Estimates, from a fitted model

# ML-estimated elastic constant C33 [GPa]; ML-estimated highest phonon frequency [cm⁻¹]
GaO4V 173, 990
Rb3InTa2O8 114, 872
YFe2Cu2C 216, 554
Zr3Al4Cu9 216, 351
CuVO2 440, 721
Ru0.99Ni0.01 619, 263
RhPO4 130, 1096
H4CN2Se 17.9, 3486
Ba5Bi3 (space group P63/mcm) 43.8, 121
CsK3Cr2O8 (space group P-3m1) 50, 949
EuZnF5 127, 564
Fe2Ni2PO 285, 494
Mg2NiN2 308, 756
HCd2 63, 648
LiPrF4 152, 451
SO 31.1, 947
Ba2Ce 18.7, 106
Er3Fe29Si4B10 294, 628
F2 11.0, 1108
Mg0.044Hf0.044Ga0.0547Al0.8573N 337, 831
HN3 21.4, 3565
Mg5As3O12F (space group P63/m) 211, 980
SbMoAsS6 36.8, 475
CrSi1.9Sb0.1 360, 471